Machine-learning estimates (not first-principles results):

1. La4Pd12Sn in Im-3m, no. 229: ML-r2SCAN shear modulus G 27 GPa
2. Ti3Te2Se12 in P1, no. 1: ML-r2SCAN+D4 ΔH_f -0.7 eV atom⁻¹
3. (001) Rb2InI3F2 surface in P4/mmm, no. 123: ML-r2SCAN+rVV10 surface energy γ 0.1 J/m2
4. LiZn2GaS4 in I-42m, no. 121: ML-r2SCAN (remark: without LO-TO splitting) maximum zone-center phonon frequency (no LO-TO splitting) 395 cm^-1
5. MgAl2Pb2O8 in P2_1/c, no. 14: ML-r2SCAN incompressibility 111 GPa
6. molybdenum mononitride/gallium arsenide (110) Schottky junction: ML-r2SCAN specific interface energy γ_i -1.9 J/m2
7. (10-12) Lu4AlN3 surface in P6_3/mmc, no. 194: ML-r2SCAN+rVV10 electron work function 3.1 eV
8. La2Mg3GaSb4 in P-4m2: ML-r2SCAN estimated energy band gap 0.0 eV
9. CaGaO(BO3) in Ccc2, Mg on Ga's site: ML-r2SCAN with HSE06 band edges (remark: further charges may be stable) (0/-) defect level above the top of the valence band 2.1 eV
10. sodium(110)/titanium dioxide (101) (anatase type) stack: ML-r2SCAN+rVV10 (remark: this method failed a lab check) work of interfacial separation per unit area 1.1 J/m2
11. InGaN (25% In)/AlGaN (6.25% Al) heterojunction, strained to Al0.625Ga0.375N (0001): ML-HSE06 with spin–orbit coupling (remark: this method failed a lab check) valence band discontinuity ΔE_v (positive if higher in In0.25Ga0.75N) 0.4 eV
12. NdAsPo in Pnma, no. 62: ML-r2SCAN ΔH_f -1.3 eV atom⁻¹
13. (20-1) Al2In7Sn9Bi7 surface in C2/m, no. 12: ML-r2SCAN surface energy γ 0.3 J/m2
14. MnAu6Te in P4/mmm, no. 123: ML-r2SCAN incompressibility 111 GPa
15. β-Al1.25In0.5Ga0.25O3/β-Ga2O3 heterojunction, strained to β-Al1.25Ga0.75O3 (001): an ML model of a dielectric-dependent hybrid with spin–orbit coupling (remark: this method failed a lab check) conduction band discontinuity ΔE_c (positive if higher in β-Ga2O3) -0.3 eV
16. Tl2ZnTe2 in Ibam, no. 72: ML-r2SCAN+rVV10 incompressibility 24 GPa